## glassy Ga₄₁Ge₂₈Se₁₉S₁₂
ML-HSE results
remark: a learned potential made the glass
predicted E_gap (excl. tail states): 1.96 eV

## As(0001)/MoSSe monolayer (Se side down)
ML-r2SCAN+rVV10 results
rigid work of separation: 0.26 J m-2

## Mg₆Co₂In (space group Immm, no. 71)
ML-r²SCAN results
ΔH_f: 0.05 eV per atom

## Na₃Ca₂BiO₆ (space group Fddd, no. 70)
ML-r²SCAN results
ΔH_f: -2.10 eV per atom

## Zr2SeS3 (space group P3m1), S vacancy
ML-HSE results
remark: further charges may be stable
(0/−) defect level above the top of the valence band: 1.51 eV

## MnNi₂Zn₂(201) (space group P4̄m2, no. 115)
ML-r²SCAN results
CO adsorption energy using the regularized-restored SCAN (r²SCAN) functional: -1.86 eV

## Li₃CuO₃ (space group P4₂/mnm, no. 136)
ML-r²SCAN results
ΔH_f: -1.59 eV per atom

## La₄CNF₂ (space group P2/m, no. 10)
ML-HSE results
predicted VBM–CBM gap: 0.00 eV

## Tb₆Mn₁₂Ga₇Ni₃ (space group R3̄m, no. 166)
ML-GGA-PBEsol results
shear modulus G: 57 GPa

## In(001)/GeSe monolayer
ML-r2SCAN+rVV10 with HSE06 band edges results
remark: this method failed a lab check
φ_Bn: 0.75 eV

## YMnInTe₃(111) (space group Pnma, no. 62), from the bulk band edges
ML-r2SCAN+rVV10 results
ionization potential: 4.79 eV

## Ba₂YAlS₅(010) (space group Pnma, no. 62), from the bulk band edges
ML-r2SCAN+rVV10 results
ionization potential: 3.97 eV

## a-Ca₀.₇Ga₀.₃O₀.₉₉N₀.₁₁–GaN interface
ML-r2SCAN with hybrid band edges results
remark: a learned potential made the glass; this method failed a lab check
conduction-edge offset (Ca₀.₇Ga₀.₃O₀.₉₉N₀.₁₁ relative to GaN): 0.81 eV

## WB₂O₆ (space group C2, no. 5)
ML-HSE results
electronic part of the relative permittivity (ε_el): 3.22

## Lu₂(SeO₃)₂(SeO₄)·2H₂O (space group C2/c, no. 15)
ML-r²SCAN results
m_h*: 7.0 m₀

## Re₄O₉Cl₈ (space group P1̄, no. 2)
ML-r2SCANh results
remark: without LO-TO splitting
ω_max(Γ): 1060 1/cm

## Y₄Hf₉Al₂₇(100) (space group C2/m, no. 12)
ML-r²SCAN results
work function: 3.97 eV

## glassy Nb₂O₅-La₂O₃-Ta₂O₅ (molar ratio 48:45:7)
ML-r2SCAN+rVV10 results
remark: a learned potential made the glass
formation energy per atom: -3.33 eV per atom

## TaMnSi₂ (space group Immm, no. 71)
ML-r2SCAN+D4 results
predicted VBM–CBM gap: 0.00 eV

## glassy Si₀.₆La₀.₄O₁.₂₄N₀.₃₇
ML-r²SCAN results
remark: a learned potential made the glass
formation energy per atom: -2.81 eV per atom

## Ra₂Mg₂Sb₂O (space group P6₃/mmc, no. 194)
ML-r²SCAN results
κ_L (avg., isotopically pure, 300 K, r2SCAN-BTE): 2.96 W m⁻¹ K⁻¹

## Ba₂GaIrO₆ (space group Fm3̄m, no. 225)
ML-GGA-PBEsol results
intrinsic resistivity at 300 K: 90 micro-ohm cm

## Ag on AlGaN₂(0001̄)
ML-r2SCAN with HSE06 band edges results
remark: this method failed a lab check
φ_Bn: 3.32 eV

## β-Al₂O₃–β-Al₀.₂₅Ga₁.₇₅O₃ heterointerface, (001) orientation, at the in-plane lattice constant of β-In₀.₂₅Ga₁.₇₅O₃
an ML model of a dielectric-dependent hybrid + spin-orbit coupling results
remark: this method failed a lab check
band offset VBM(β-Al₂O₃) − VBM(β-Al₀.₂₅Ga₁.₇₅O₃): -0.29 eV